ML-r²SCAN+rVV10 predicts that melt-quenched amorphous Hf-Zr-Y-O (cation ratio Hf:Zr:Y = 42:36:22) (remark: a learned potential made the glass) has an energy of formation of -3.7 eV/atom.
ML-r²SCAN+rVV10 gives melt-quenched amorphous Zr-Hf-La-Ti-O (cation ratio Zr:Hf:La:Ti = 35:28:27:10) (remark: a learned potential made the glass) an energy of formation of -3.7 eV/atom.
ML-r²SCAN+rVV10 predicts that melt-quenched amorphous Ta<sub>29.1</sub>Ba<sub>1.2</sub>O<sub>61.3</sub>N<sub>8.4</sub> (remark: a learned potential made the glass) has an energy of formation of -2.9 eV/atom.
ML-r²SCAN+rVV10 gives melt-quenched amorphous Si<sub>0.887</sub>N<sub>0.113</sub>:H (38 at.% H, mass density 2.330 g cm⁻³) (remark: a learned potential made the glass) an energy of formation of 0.1 eV/atom.
ML-r²SCAN+rVV10 gives melt-quenched amorphous Al-Nb-Hf-O (cation ratio Al:Nb:Hf = 46:43:11) (remark: a learned potential made the glass) an energy of formation of -3.1 eV/atom.
ML-r²SCAN+rVV10 predicts that melt-quenched amorphous indium-germanium-silicon-sulfur (14 at.% In, 14 at.% Ge, 67 at.% Si and 5 at.% S) (remark: a learned potential made the glass) has an energy of formation of 0.1 eV/atom.
ML-DFT-r2SCAN predicts that melt-quenched amorphous magnesium-silicon (48 at.% Mg and 52 at.% Si) (remark: a learned potential made the glass) has an energy of formation of 0.0 eV/atom.
ML-r²SCAN+rVV10 predicts that amorphous Sn78Ni22 oxide (remark: a learned potential made the glass) has an energy of formation of -1.7 eV/atom.
ML-r²SCAN+rVV10 gives melt-quenched amorphous Si<sub>31.2</sub>La<sub>9.9</sub>O<sub>22.4</sub>N<sub>36.5</sub> (remark: a learned potential made the glass) an energy of formation of -2.0 eV/atom.
ML-r²SCAN+rVV10 gives melt-quenched amorphous Bi-Zr-Li-O (cation ratio Bi:Zr:Li = 51:40:9) (remark: a learned potential made the glass) an energy of formation of -2.4 eV/atom.
ML-r²SCAN+rVV10 gives amorphous Si40Hf32Y17Ni11 oxynitride with 49% N (remark: a learned potential made the glass) an energy of formation of -2.3 eV/atom.
ML-r²SCAN+rVV10 gives melt-quenched amorphous La-Ca-Zr-O (cation ratio La:Ca:Zr = 47:41:12) (remark: a learned potential made the glass) an energy of formation of -3.4 eV/atom.
ML-r²SCAN+rVV10 predicts that melt-quenched amorphous Si-Al-Ca-O (cation ratio Si:Al:Ca = 68:25:7) (remark: a learned potential made the glass) has an energy of formation of -3.0 eV/atom.
ML-DFT-r2SCAN predicts that amorphous tungsten-hafnium (61 at.% W and 39 at.% Hf) (remark: a learned potential made the glass) has an energy of formation of 0.3 eV/atom.
ML-r²SCAN+rVV10 predicts that amorphous Sr68Ti25Ba7 oxide (remark: a learned potential made the glass) has an energy of formation of -3.2 eV/atom.
ML-r²SCAN+rVV10 gives amorphous Zn63Ga19Mg18 oxide (remark: a learned potential made the glass) an energy of formation of -1.9 eV/atom.
ML-r²SCAN+rVV10 gives melt-quenched amorphous Ti-Hf-Al-O (cation ratio Ti:Hf:Al = 48:39:13) (remark: a learned potential made the glass) an energy of formation of -3.5 eV/atom.
ML-r²SCAN+rVV10 predicts that melt-quenched amorphous Y-doped TiO<sub>2</sub> (11 cation % Y) (remark: a learned potential made the glass) has an energy of formation of -3.4 eV/atom.
ML-r²SCAN+rVV10 gives melt-quenched amorphous indium-gallium-germanium (42 at.% In, 6 at.% Ga and 52 at.% Ge) (remark: a learned potential made the glass) an energy of formation of 0.1 eV/atom.
ML-r²SCAN+rVV10 predicts that melt-quenched amorphous cobalt-antimony-selenium (26 at.% Co, 17 at.% Sb and 57 at.% Se) (remark: a learned potential made the glass) has an energy of formation of -0.3 eV/atom.
ML-r²SCAN+rVV10 gives melt-quenched amorphous Si-Hf-Al-Y-O (cation ratio Si:Hf:Al:Y = 36:36:20:8) (remark: a learned potential made the glass) an energy of formation of -3.3 eV/atom.
ML-r²SCAN+rVV10 gives melt-quenched amorphous Sc<sub>29.9</sub>Ti<sub>8.9</sub>O<sub>58.1</sub>N<sub>3.1</sub> (remark: a learned potential made the glass) an energy of formation of -3.6 eV/atom.
ML-r²SCAN+rVV10 predicts that melt-quenched amorphous Na/Bi-doped Al<sub>2</sub>O<sub>3</sub> (13 cation % Na and 9 cation % Bi) (remark: a learned potential made the glass) has an energy of formation of -3.0 eV/atom.
ML-r²SCAN+rVV10 predicts that melt-quenched amorphous Si<sub>23.3</sub>B<sub>19</sub>O<sub>23.1</sub>N<sub>34.6</sub> (remark: a learned potential made the glass) has an energy of formation of -1.6 eV/atom.